formula  symmetry  theory  largest longitudinal component of the piezoelectric stress tensor in any direction [C/m2]
PdSe2 (palladium diselenide)  Fdd2, orthorhombic  ML-r2SCAN+rVV10 and r2SCAN  0.41
GdY2Sc5O12  P1, triclinic  ML-r2SCAN  0.24
In3GaSb2As2  I-42d  ML-r2SCAN+rVV10 and r2SCAN  0.11
Hf2Cd4Cu3SiSeO12  P-43n, cubic  ML-r2SCAN  0.42
ZnInPTeSe3  P1, triclinic  ML-r2SCAN+rVV10 and r2SCAN  0.40
AlAsSe3S  P1, triclinic  ML-r2SCAN+rVV10 and r2SCAN  0.15
Ca3La2O6  Pmc21, orthorhombic  ML-r2SCAN  0.94
BaTlF5  P212121, orthorhombic  ML-r2SCAN+U and HSE06  0.08
ScIn3S6  I-4m2, tetragonal  ML-r2SCAN+rVV10 and r2SCAN  0.14
Li2BeSiTe3S  I-42m  ML-r2SCAN  0.14
Rb3V5O14  P31m, trigonal  ML-r2SCAN  0.57
ordered Ba0.5Ca1.5Ge  Pmc21, orthorhombic  ML-r2SCAN  0.32
Tl3V5O14  P31m, trigonal  ML-r2SCAN  0.83
Li2ZnSnS4  I-4, tetragonal  ML-r2SCAN  0.24
CdBe4Te4S  Imm2  ML-r2SCAN+rVV10 and r2SCAN  0.13
SrNb2N4  Cc, monoclinic  ML-r2SCAN  1.72
CsYP2S7  C2, monoclinic  ML-r2SCAN and HSE06  0.17
Ac2VO4(PO4)  I-4m2, tetragonal  ML-r2SCAN  0.18
BaZn2S3  Fdd2, orthorhombic  ML-r2SCAN  0.25
Ag2ZnSiTe4  I-42m  ML-r2SCAN+rVV10 and r2SCAN  0.06
KAlSnSe4  I-4, tetragonal  ML-r2SCAN+rVV10 and r2SCAN  0.22
Ba3As4  Fdd2  ML-r2SCAN+rVV10 and r2SCAN  0.14
LiInGeTe4  I-4, tetragonal  ML-r2SCAN+rVV10 and r2SCAN  0.11